These calculated values have been blurred a little, so none is exact.

In this work, the binding energy (positive if they attract) (Si_Hf(+2) + Si_Hf(+2) → Si_Hf–Si_Hf(+4)) for antisite Si on the Hf sublattice neighboring antisite Si on the Hf sublattice in hafnon (HfSiO<sub>4</sub>) (remark: Si_Hf–Si_Hf(+4) may not be converged; the host may rearrange around Si_Hf(+2)) at the approximate PBE0 level is about 0.40 eV.
Within the approximate r2SCAN approximation, the solute-vacancy binding energy (positive if they attract) for V<sub>Cu</sub>-mediated Ga<sub>Cu</sub> diffusion in fcc Cu takes the value 0.2 eV.
For a system consisting of a Zn-site vacancy neighboring Al at the Zn position in zinc-blende ZnTe, the approximate HSE06 binding energy (positive if they attract) (between neutral defects) is 2.45 eV.
For a Σ27(115) grain boundary in Cu with its roomy atom taken out, approximate r2SCAN gives the segregation energy per defect as -0.15 eV.
As for C at the O position in A-La<sub>2</sub>O<sub>3</sub>, the transition level above valence band (-1/-2) with approximate HSE06 comes out at 3.89 eV.
For Au migration by the interstitial mechanism in Y2O3 (Ia-3, bixbyite, charge +1), approximate HSE06 gives the migration barrier (in all three dimensions) as about 1.05 eV.
In the case of Co diffusing interstitially in rhombohedral LaAlO<sub>3</sub> (q = 0, unpaired electrons: 1), the migration barrier (in all three dimensions) from approximate HSE06 is about 1.26 eV.
With exchange and correlation described by approximate HSE06 + spin-orbit coupling, the hole barrier from the first layer into the second for a MgTe<sub>0.4375</sub>Se<sub>0.5625</sub>/InSb<sub>0.4375</sub>P<sub>0.5625</sub> heterostructure, coherently strained to (110)-oriented MgSe<sub>0.5625</sub>Te<sub>0.4375</sub> is about -1.33 eV.
For the valence offset (film less substrate) of the zinc-blende ZnTe(110)/γ-Sr<sub>2</sub>GeSe<sub>4</sub>(100) heterojunction, approximate r2SCAN+rVV10 with HSE06 band edges yields 0.19 eV.
Here the migration barrier (within the (0 0 1) plane) for Zn migration by the interstitial mechanism in LiTaO3 (R3c, rhombohedral, charge +2) is given by approximate HSE06 as about 2.02 eV.
Applied to Si at the Ga position neighboring F at the O position in monoclinic InGaZnO<sub>4</sub> (P2/m, no. 10, atomically ordered alloy), approximate HSE06 gives the binding energy (positive if they attract) (Fermi level at mid-gap) as 0.18 eV.
Estimated transition level below conduction band (+1/0) for a Zn-site vacancy neighboring Cl at the Te position in cubic ZnTe (approximate HSE06): about 2.1 eV.
Evaluating the segregation energy from the bulk for the Sb-doped a-Pt<sub>0.50</sub>Si<sub>0.50</sub>/Si contact (sample 1, dopant on Si site 1 in plane 2, with 4 Si neighbors) with approximate HSE06 + spin-orbit coupling gives -0.88 eV.
Approximate r2SCAN | V<sub>Zn</sub>-mediated Mg<sub>Zn</sub> diffusion in zinc-blende ZnS (q = -2) | migration barrier (in all three dimensions) | about 1.27 eV
